Predictions of a model fitted to DFT for known or invented materials (not first-principles results).

With ML-r²SCAN+rVV10 with HSE06 band edges, we obtain for the 1L-SnS2/HfN(100) interface (remark: this method failed a lab check) an n-type Schottky barrier height of 0.20 eV. With ML-r²SCAN+rVV10 with HSE06 band edges, we obtain for the 1L-GeSe/PdBi2 interface (remark: this method failed a lab check) an n-type Schottky barrier height of 0.73 eV. Calculations on the 1L-ZrS3/Mo(110) interface with ML-r²SCAN+rVV10 with HSE06 band edges (remark: this method failed a lab check) yield an n-type Schottky barrier height of -0.04 eV. Calculations on the 1L-WSSe (S side down)/ZrSiTe interface with ML-r²SCAN+rVV10 with HSE06 band edges (remark: this method failed a lab check) yield an n-type Schottky barrier height of 0.94 eV. With ML-r²SCAN+rVV10 with HSE06 band edges, we obtain for the 1L-PtS2/Mo(110) interface (remark: this method failed a lab check) an n-type Schottky barrier height of 1.30 eV. With ML-r²SCAN+rVV10 with HSE06 band edges, we obtain for the 1L-ZrS2/Rh(110) interface (remark: this method failed a lab check) an n-type Schottky barrier height of 0.65 eV. Calculations on the 1L-HfSe2/NbS2 interface with ML-r²SCAN+rVV10 with HSE06 band edges (remark: this method failed a lab check) yield an n-type Schottky barrier height of 1.19 eV. With ML-r²SCAN+rVV10 with HSE06 band edges, we obtain for the 1L-PtS2/Sn(101) interface (remark: this method failed a lab check) an n-type Schottky barrier height of 0.78 eV. Calculations on the 1L-WSi2N4/Pt3Sn(111) interface with ML-r²SCAN+rVV10 with HSE06 band edges (remark: this method failed a lab check) yield an n-type Schottky barrier height of 1.56 eV. With ML-r²SCAN+rVV10 with HSE06 band edges, we obtain for the 1L-MoTe2/Bi(01-12) interface (remark: this method failed a lab check) an n-type Schottky barrier height of 0.51 eV. With ML-r²SCAN+rVV10 with HSE06 band edges, we obtain for monolayer α-In2Se3 (tetrahedral In down) on VTe2 (remark: this method failed a lab check) an n-type Schottky barrier height of 0.87 eV. With ML-r²SCAN+rVV10 with HSE06 band edges, we obtain for monolayer SnS on Zn(0001) (remark: this method failed a lab check) an n-type Schottky barrier height of 0.89 eV. With ML-r²SCAN+rVV10 with HSE06 band edges, we obtain for the 1L-phosphorene/VS2 interface (remark: this method failed a lab check) an n-type Schottky barrier height of 1.28 eV. With ML-r²SCAN+rVV10 with HSE06 band edges, we obtain for the 1L-WS2/VN(100) interface (remark: this method failed a lab check) an n-type Schottky barrier height of 0.30 eV. With ML-r²SCAN+rVV10 with HSE06 band edges, we obtain for monolayer arsenene on NiSi2(110) (remark: this method failed a lab check) an n-type Schottky barrier height of 0.68 eV. Calculations on the 1L-Sb2Te3/Bi(0001) interface with ML-r²SCAN+rVV10 with HSE06 band edges (remark: this method failed a lab check) yield an n-type Schottky barrier height of -0.25 eV. With ML-r²SCAN+rVV10 with HSE06 band edges, we obtain for the 1L-BiOBr/Nb2CS2 interface (remark: this method failed a lab check) an n-type Schottky barrier height of 0.86 eV. Calculations on the 1L-Bi2Se3/NiSi2(110) interface with ML-r²SCAN+rVV10 with HSE06 band edges (remark: this method failed a lab check) yield an n-type Schottky barrier height of -0.69 eV. Calculations on the 1L-BiOI/Ni(111) interface with ML-r²SCAN+rVV10 with HSE06 band edges (remark: this method failed a lab check) yield an n-type Schottky barrier height of -0.56 eV. Calculations on the 1L-PdSe2/Rh(111) interface with ML-r²SCAN+rVV10 with HSE06 band edges (remark: this method failed a lab check) yield an n-type Schottky barrier height of 1.02 eV. Calculations on the 1L-MoSi2N4/Ag(110) interface with ML-r²SCAN+rVV10 with HSE06 band edges (remark: this method failed a lab check) yield an n-type Schottky barrier height of 0.03 eV. Calculations on monolayer PdSe2 on NiSi2(110) with ML-r²SCAN+rVV10 with HSE06 band edges (remark: this method failed a lab check) yield an n-type Schottky barrier height of 0.96 eV. Calculations on the 1L-BiOCl/Ti2CCl2 interface with ML-r²SCAN+rVV10 with HSE06 band edges (remark: this method failed a lab check) yield an n-type Schottky barrier height of 0.04 eV. Calculations on the 1L-Sb2Te3/NbC(100) interface with ML-r²SCAN+rVV10 with HSE06 band edges (remark: this method failed a lab check) yield an n-type Schottky barrier height of -0.37 eV.